None of the values below was calculated or measured; each is a machine-learned estimate of what the named method would yield. Some random noise has been added.

If you need the energy of segregation (dopant at the optimal interface site minus dopant in the semiconductor) for iron tetraboride on silicon(110) with C at a site normally held by Si at the interface (remark: an idealized interface), ML-r²SCAN gives about -1.0 eV.
Method: ML-r²SCAN; property: energy of segregation (dopant at the optimal interface site minus dopant in the semiconductor); structure: interstitial Au placed at the Nb6C5-on-silicon(111) interface (remark: an idealized interface); value: about -3.17 eV.
With ML-r²SCAN, the best-site segregation energy for an interstitial B atom at the interface that silicon(001) forms with chromium (bcc) (remark: an idealized interface) is -3.8 eV.
System: Li at an interstitial site placed at the HfSn-on-SiGe(110) interface (remark: an idealized interface); functional: ML-r²SCAN; interfacial segregation energy (energy at the preferred interface site, taking the semiconductor interior as zero): -0.69 eV.
Going by ML-r²SCAN, the minimum segregation energy (interface minus semiconductor interior, at the most favourable site) for a substitutional C atom at the interface of silicon(111) with an overlayer of Pd2Ge (remark: an idealized interface) should be -0.8 eV.
The ML-r²SCAN functional places the segregation energy (dopant energy at the best interface site minus that inside the semiconductor) for the Zr_i defect at the interface of lead on SiGe(001) (remark: an idealized interface) at about -1.8 eV.
The value we adopt for the ML-r²SCAN dopant segregation energy (positive if the dopant prefers the semiconductor interior to every interface site) of an extra N atom between lattice sites placed at the a-Ga2O3-on-silicon(001) interface (remark: an idealized interface; a learned potential made the glass) is -2.2 eV.
Next is an interstitial Na atom sitting between the tungsten carbide (WC type) film and the germanium(111) surface (remark: an idealized interface), where ML-r²SCAN puts the segregation energy (final minus initial energy as the dopant leaves the semiconductor interior for the best interface site) at 0.5 eV.
We report the ML-r²SCAN minimum segregation energy (interface minus semiconductor interior, at the most favourable site) for Cu at an interstitial site placed at the niobium digermanide-on-silicon(110) interface (remark: an idealized interface) as -2.14 eV.
Note that the ML-r²SCAN segregation energy for the C-on-Si substitution at the interface that silicon(001) forms with a-Sc0.6La0.4O1.5 (remark: an idealized interface; a learned potential made the glass) is -0.8 eV.
As for tin (white tin) on silicon(111) with interstitial Ag at the interface (remark: an idealized interface), the bulk-to-interface segregation energy with ML-r²SCAN comes out at -2.6 eV.
The value we adopt for the ML-r²SCAN bulk-to-interface transfer energy (dopant energy at the best interface site minus that in the semiconductor) of an interstitial N atom at the interface of Ni3Ge on silicon(111) (remark: an idealized interface) is about -2.5 eV.
Checked the ML-r²SCAN interface segregation energy (referenced to the dopant inside the semiconductor, negative if the best interface site attracts it) for an extra Cr atom between lattice sites at the silicon(111) face beneath a layer of cadmium (remark: an idealized interface) and got about -0.8 eV.
Applied to the S interstitial sitting between the Gd3Si5 (AlB2 type with ordered vacancies) film and the SiGe(110) surface (remark: an idealized interface), ML-r²SCAN gives the solute segregation energy (energy with the dopant at its preferred interface site less that with it in the semiconductor) as -4.34 eV.
Entry for Sb substituting for Si at the interface between a-HfSiO4 and silicon(001) (remark: an idealized interface; a learned potential made the glass): ML-r²SCAN segregation energy per atom (most stable interface position minus a position inside the semiconductor) = -0.7 eV.
If ML-r²SCAN is used for the Sb_Si substitutional defect at an interface site in the pentatungsten trisilicide/silicon(111) stack (remark: an idealized interface), the resulting minimum segregation energy (interface minus semiconductor interior, at the most favourable site) is about -0.97 eV.
The table lists the ML-r²SCAN minimum segregation energy (interface minus semiconductor interior, at the most favourable site) for C on a host lattice site at the buried interface of Hf5Ge3-covered germanium(111) (remark: an idealized interface) as -2.3 eV.
We consider BeAu on silicon(001) with one Zn atom in place of a host Si atom at the interface (remark: an idealized interface), for which the ML-r²SCAN segregation energy (final minus initial energy as the dopant leaves the semiconductor interior for the best interface site) is about -1.7 eV.
